Estimates for ideal, clean interfaces

At the surrogate r²SCAN+rVV10 level, P6/mmm ZrB2(10-11) on P63/mmc Ti2GaN(0001) shows an ideal work of separation (W_sep) of 4.2 J/m^2.
At the surrogate r²SCAN+rVV10 level, a V3B4 (001) (Immm)/YPd3 (100) (Pm-3m) junction shows an ideal work of separation (W_sep) of 5.2 J/m^2.
According to surrogate r²SCAN+rVV10, P6222 NbGe2(0001) on Fm-3m Na2Se(111) (remark: this method failed a lab check: work of separation) has an ideal work of separation (W_sep) of 1 J/m^2.
At the surrogate r²SCAN+rVV10 level, P63/mmc Nd(0001) on Cmcm ScGe(001) shows an ideal work of separation (W_sep) of 2 J/m^2.
According to surrogate r²SCAN+rVV10, Pnma ZrGe(110) on I4/mcm Ta2B(001) has an ideal work of separation (W_sep) of 3.3 J/m^2.
At the surrogate r²SCAN+rVV10 level, a TiAlN2 (001) (P4/mmm) [rock salt (100)]/ScPdSb (100) (F-43m) junction (remark: this method failed a lab check: work of separation) shows an ideal work of separation (W_sep) of 1.8 J/m^2.
According to surrogate r²SCAN+rVV10, I4/mcm Ir3Si(001) on Pnma HfSi(210) has an ideal work of separation (W_sep) of 5.1 J/m^2.
According to surrogate r²SCAN+rVV10, a Cs2O (10-14) (R-3m)/TiPtGe (100) (F-43m) junction has an ideal work of separation (W_sep) of 1.1 J/m^2.
At the surrogate r²SCAN+rVV10 level, a Zr2Se (100) (Pnnm)/Zn3Mo2O9 (001) (P21/m) junction (remark: this method failed a lab check: work of separation) shows an ideal work of separation (W_sep) of 1.5 J/m^2.
According to surrogate r²SCAN+rVV10, R-3m SrNiF6(10-10) on I41/amd YVO4(100) has an ideal work of separation (W_sep) of 0.7 J/m^2.
At the surrogate r²SCAN+rVV10 level, an Y6WO12 (10-11) (R-3)/Rb2PtS2 (011) (Immm) junction shows an ideal work of separation (W_sep) of 1 J/m^2.
According to surrogate r²SCAN+rVV10, a V3B4 (110) (Immm)/Ti4O5 (001) (I4/m) junction has an ideal work of separation (W_sep) of 3 J/m^2.
According to surrogate r²SCAN+rVV10, the Pt (001)–HfC (110) (rock salt type) interface (remark: this method has passed no lab check, and failed one on pairs that react) has a separation work of 5.2 J/m^2.
According to surrogate r²SCAN+rVV10, a NbP (001) (I41md)/Co2FeAl (111) (Fm-3m) junction has an ideal work of separation (W_sep) of 4.8 J/m^2.
According to surrogate r²SCAN+rVV10, the V (110)–PtSi (011) (MnP type) interface (remark: this method has passed no lab check, and failed one on pairs that react) has a separation work of 4 J/m^2.
According to surrogate r²SCAN+rVV10, a Mg3Sb2 (0001) (P-3m1)/ZnS (111)A (F-43m) junction has an ideal work of separation (W_sep) of 1 J/m^2.
According to surrogate r²SCAN+rVV10, a Ni2Si (001) (Pnma)/CaSb2O6 (10-11) (P-31m) junction (remark: this method failed a lab check: work of separation) has an ideal work of separation (W_sep) of 2.4 J/m^2.
According to surrogate r²SCAN+rVV10, a VH2 (110) (Fm-3m)/TiPtGe (110) (F-43m) junction (remark: this method failed a lab check: work of separation) has an ideal work of separation (W_sep) of 3.1 J/m^2.
According to surrogate r²SCAN+rVV10, a MnGa (001) (P4/mmm)/Hf2Si (211) (I4/mcm) junction has an ideal work of separation (W_sep) of 3.8 J/m^2.
According to surrogate r²SCAN+rVV10, the Ti (0001)–V-ended V3Si (001) (A15 type) interface (remark: this method has passed no lab check, and failed one on pairs that react) has a separation work of 4.4 J/m^2.
According to surrogate r²SCAN+rVV10, the Al (111)–YTaO4 (−111) (M′-fergusonite type) interface (remark: this method failed a lab check: a work of adhesion's change between two substrates) has a separation work of 0.9 J/m^2.
At the surrogate r²SCAN+rVV10 level, a Ni2Ge (101) (Pnma)/Cu (111) (Fm-3m) junction shows an ideal work of separation (W_sep) of 3.1 J/m^2.
According to surrogate r²SCAN+rVV10, a MgAg (100) (Pm-3m)/TmIn3 (100) (Pm-3m) junction has an ideal work of separation (W_sep) of 2.1 J/m^2.
According to surrogate r²SCAN+rVV10, an Ir (110) (Fm-3m)/Pt3Si (11-1) (C2/m) junction has an ideal work of separation (W_sep) of 4.3 J/m^2.
At the surrogate r²SCAN+rVV10 level, a ZrTe (10-10) (P-6m2)/Li3TaO4 (001) (C2/c) junction (remark: this method failed a lab check: work of separation) shows an ideal work of separation (W_sep) of 0.3 J/m^2.
According to surrogate r²SCAN+rVV10, a NbPd3 (112) (I4/mmm)/Ca (110) (Fm-3m) junction has an ideal work of separation (W_sep) of 2.3 J/m^2.
According to surrogate r²SCAN+rVV10, a ZrO2 (001) (P42/nmc)/Lu2Ti2O7 (100) (Fd-3m) junction has an ideal work of separation (W_sep) of 2.1 J/m^2.
At the surrogate r²SCAN+rVV10 level, an Os (0001) (P63/mmc)/CaSnO3 (10-14) (R-3) junction (remark: this method failed a lab check: work of separation) shows an ideal work of separation (W_sep) of 1.7 J/m^2.
According to surrogate r²SCAN+rVV10, Im-3m Na(110) on I4/mcm W5Si3(101) has an ideal work of separation (W_sep) of 1.5 J/m^2.
At the surrogate r²SCAN+rVV10 level, Cmcm LaRh(010) on I-42d CdSiAs2(110) (remark: this method failed a lab check: work of separation) shows an ideal work of separation (W_sep) of 1.6 J/m^2.
At the surrogate r²SCAN+rVV10 level, a Co (100) (Fm-3m)/Co2B (211) (I4/mcm) junction shows an ideal work of separation (W_sep) of 4.5 J/m^2.
According to surrogate r²SCAN+rVV10, a Ca3Ti2O7 (110) (Cmc21)/BiGaO3 (010) (Pcca) junction has an ideal work of separation (W_sep) of 0.9 J/m^2.